Estimated by a model fitted to DFT

1. θ-Al2O3, Mn on Al's site next to interstitial H: ML-HSE06 (remark: shallow levels aren't counted) +1/0 level relative to the VBM 2.43 eV